compound & theory & Schottky barrier to the conduction band [eV] \\
\hline
Pb(001)/La$_{2}$O$_{3}$(0001) interface & ML-r2SCAN+rVV10 with HSE06 band edges & 2.27 \\